monoclinic Pr2SnSi2S8 (space group Cc, #9), Si_Sn center; ML-r2SCAN+rVV10 with HSE06 band edges (remark: further charges may be stable; 4f levels left out); trap level Et − Ev (0/−1) 2.45 eV
tetragonal RbCa2GeO4F (space group I4/mcm, #140); ML-r2SCAN; predicted band gap 4.95 eV
PuTiCl6 (space group C2/m); ML-r2SCAN+U+rVV10; electron band mass 5.3 m0
LiY2InS5 (space group Cmc21); ML-r2SCAN; formation energy -1.79 eV/atom